Neural-network predictions for real and hypothetical materials

ML-DFT-r2SCAN gives NpSn3 (Pm-3m) a color coordinate L* of 85.9. ML-DFT-r2SCAN gives Zr$_4$CNS$_2$ (P2/m, monoclinic) a color coordinate L* of 76.9. ML-DFT-r2SCAN gives ordered KNb$_{0.25}$Ta$_{0.75}$N$_2$ (R$\bar{3}$m, rhombohedral) a predicted band gap in the presence of spin-orbit coupling of 1.01 eV. ML-r2SCAN+U gives La$_2$CuBi$_2$Pt$_2$O$_{11}$ (P2$_1$, monoclinic) a total magnetic moment per atom of 0.001 μB per atom. ML-rev-vdW-DF2 predicts that InPuSe (Pm) has a total magnetic moment per atom of 0.091 μB per atom. ML-DFT-r2SCAN predicts that FrCdI$_2$Cl (P4/mmm, tetragonal) has an average volume per atom of 38.4 Å³/atom. ML-DFT-r2SCAN gives BaBe$_2$S$_3$ (P2, monoclinic) a Debye temperature from the mean phonon frequency of 559 K. ML-DFT-r2SCAN predicts that Ba$_5$Al$_5$Zn$_4$Ga$_6$Au$_{20}$ (R$\bar{3}$m, rhombohedral) has an atomization energy per atom with SOC of 3.58 eV atom⁻¹.